Approximate values: calculated results with some random noise added.

With exchange and correlation described by approximate DFT-r2SCAN, the binding energy of the complex for Fe_{Ga}⁰ + Nᵢ²⁺ -> (Fe_{Ga}–Nᵢ)²⁺ (positive = bound) for a Fe-for-Ga substitution neighboring a N self-interstitial in wurtzite GaN (P6₃mc) is about 1.01 eV.
System: Pt on a lattice site neighboring a Na interstitial defect in diamond cubic Si; functional: approximate DFT-HSE06; binding energy of the complex for Pt_{Si}⁻ + Naᵢ⁺ -> (Pt_{Si}–Naᵢ)⁰ (positive = bound): about 0.6 eV.
The approximate DFT-HSE06 prediction for the binding energy of the complex for E_F at the VBM (positive = bound) of In on Cd's site next to In on Cd's site in zinc-blende CdTe (F-43m) is -0.2 eV.
Method: approximate DFT-HSE06; property: binding energy of the complex for E_F at the CBM (positive = bound); structure: a F-for-O substitution neighboring a Hf-for-Al substitution in rhombohedral AlLaO₃; value: about -1.09 eV.
The table lists the approximate PBE0 binding energy of the complex for Mg_{Ga}⁻ + Gaᵢ³⁺ -> (Mg_{Ga}–Gaᵢ)²⁺ (positive = bound) for Mg on Ga's site next to interstitial Ga in beta-Ga2O3 (C2/m) as 1.6 eV.
In approximate DFT-HSE06, the binding energy of the complex for Fermi level at the host's own trapped hole's level (positive = bound) associated with a Ti-for-Hf substitution neighboring an Y-for-Hf substitution in monoclinic HfO₂ (remark: the host may rearrange around Ti_Hf–Y_Hf(+1); the host may rearrange around Y_Hf(+1)) is about 0.36 eV.
Turning to a Cu-for-Ga substitution neighboring a Se-for-As substitution in zinc-blende GaAs, the approximate DFT-HSE06 binding energy of the complex for Cu_{Ga}²⁻ + Se_{As}⁺ -> (Cu_{Ga}–Se_{As})⁻ (positive = bound) amounts to about 0.58 eV.
In the case of a P-for-S substitution neighboring a P-for-S substitution in 2H-MoS₂ (P6₃/mmc) (remark: P_S–P_S(-2) has its parts in two layers), the binding energy of the complex for E_F at the CBM (positive = bound) from approximate DFT-HSE06 is 0.0 eV.
Method: approximate DFT-HSE06; property: binding energy of the complex for E_F at midgap (positive = bound); structure: a Mg-for-In substitution neighboring a S-for-P substitution in zinc-blende InP (F4̄3m); value: about 0.32 eV.
The approximate PBE0 binding energy of the complex for Al_{Si}⁻ + Liᵢ⁺ -> (Al_{Si}–Liᵢ)⁰ (positive = bound) for Al on Si's site next to interstitial Li in alpha-quartz SiO2 (P3221) is about 1.48 eV.
Result for a Mg-for-Zn substitution neighboring a N-for-O substitution in B4 ZnO, approximate PBE0 level, binding energy of the complex for Mg_{Zn}⁰ + N_{O}⁰ -> (Mg_{Zn}–N_{O})⁰ (positive = bound): 0.58 eV.
Checked the approximate DFT-HSE06 binding energy of the complex for E_F at midgap (positive = bound) for an Al-for-La substitution neighboring a Sr-for-La substitution in A-type La₂O₃ and got about 0.05 eV.
Turning to a C-for-O substitution neighboring a Li-for-Ga substitution in β-Ga₂O₃ (remark: C_O–Li_Ga(-1) has rearranged away from the named sites), the approximate PBE0 binding energy of the complex for C_{O}⁺ + Li_{Ga}²⁻ -> (C_{O}–Li_{Ga})⁻ (positive = bound) amounts to 1.6 eV.
As for an Y-for-Hf substitution neighboring a vacancy on the O sublattice in monoclinic HfO₂, the binding energy of the complex for E_F at midgap (positive = bound) with approximate DFT-HSE06 comes out at 1.09 eV.
For the binding energy of the complex for E_F at the CBM (positive = bound) of a S-for-N substitution neighboring a Sc-for-Ga substitution in α-GaN, approximate DFT-HSE06 yields about -0.29 eV.
In the case of a C-for-Al substitution neighboring a Zr-for-Al substitution in alpha-Al₂O₃ (R3̄c) (remark: C_Al–Zr_Al(-4) has rearranged away from the named sites; the host may rearrange around C_Al–Zr_Al(-4); the host may rearrange around C_Al(-3)), the binding energy of the complex for C_{Al}³⁻ + Zr_{Al}⁻ -> (C_{Al}–Zr_{Al})⁴⁻ (positive = bound) from approximate DFT-HSE06 is about 4.1 eV.
